{"compound": "Ba2SnO8H8", "space_group": "Pbca", "method": "ML-r2SCAN", "cohesive energy with SOC [eV atom⁻¹]": 4.2}
{"compound": "SnAgInBr6", "space_group": "P312", "method": "ML-r2SCAN+rVV10", "cohesive energy with SOC [eV atom⁻¹]": 2.6}
{"compound": "HfZr4ScTa2BeB11", "space_group": "P-1", "method": "ML-r2SCAN", "cohesive energy with SOC [eV atom⁻¹]": 6.9}
{"compound": "LaNd3TiSn3O14", "space_group": "C2/m", "method": "ML-r2SCAN", "cohesive energy with SOC [eV atom⁻¹]": 6.1}